A machine-learned model estimated all of the following values to approximate the stated functional; they are not calculations or measurements. Some random noise has been added.

The ML-estimated r2SCAN functional places the segregation energy (best interface site versus semiconductor bulk, negative values favour pile-up) for the Zn interstitial at the SiGe(001) face beneath a layer of amorphous Nb0.9Ti0.1O2.45 (remark: an idealized interface; a learned potential made the glass) at -2.2 eV.
If you need the interface segregation energy for a single Sb atom replacing Ge placed at the W (bcc)-on-Ge(110) interface (remark: an idealized interface), ML-estimated r2SCAN gives -1.2 eV.
With ML-estimated r2SCAN, the interfacial dopant segregation energy for the alpha-FeSi2/Si(001) heterointerface hosting the Ga_Si substitutional defect (remark: an idealized interface) is -1.0 eV.
The table lists the ML-estimated r2SCAN segregation energy (best interface site versus semiconductor bulk, negative values favour pile-up) for Sc (hcp) on Si(001) with the Hf interstitial at the interface (remark: an idealized interface) as -1.85 eV.
In the ML-estimated r2SCAN description of a single vanadium interstitial placed at the Mo3Ga-on-Si(111) interface (remark: an idealized interface), the segregation energy (minimum dopant energy over interface sites minus its energy within the semiconductor) is about -2.2 eV.
The segregation energy (final minus initial energy as the dopant leaves the semiconductor interior for the best interface site) obtained with ML-estimated r2SCAN for Mn at an interstitial site placed at the LaC2 (relaxed from COD 4124622)-on-Si(001) interface (remark: an idealized interface) is -1.92 eV.
Going by ML-estimated r2SCAN, the interfacial dopant segregation energy for the Ti3Ir (relaxed from COD 1537950)/Si(110) interface with Sn occupying one Si site (remark: an idealized interface) should be -0.65 eV.
Property: interfacial dopant segregation energy; system: one Ru atom in an interstitial position at the buried interface of TiPt3 (relaxed from COD 1539263)-covered Si(110) (remark: an idealized interface); ML-estimated r2SCAN value: -1.87 eV.
For Te on a host lattice site at the interface that Si(111) forms with V3Sn (remark: an idealized interface), the ML-estimated r2SCAN segregation energy (minimum dopant energy over interface sites minus its energy within the semiconductor) is -1.46 eV.
At the ML-estimated r2SCAN level, the dopant segregation energy for the Au interstitial sitting between the amorphous Y2O3 film and the Si(001) surface (remark: an idealized interface; a learned potential made the glass) is about -1.4 eV.
We consider Ta at an interstitial site located at the Si(001)/Er5Si3 boundary (remark: an idealized interface), for which the ML-estimated r2SCAN bulk-to-interface segregation energy is about -2.4 eV.
Using ML-estimated r2SCAN, we find that the interface segregation energy (referenced to the dopant inside the semiconductor, negative if the best interface site attracts it) for the Al_Ge substitutional defect at the junction of Ru2Si and Ge(110) (remark: an idealized interface) is about -0.7 eV.
Property: segregation energy per atom (most stable interface position minus a position inside the semiconductor); system: an interface between OsO2 and SiGe(001) containing an interstitial Ru atom (remark: an idealized interface); ML-estimated r2SCAN value: about -1.0 eV.
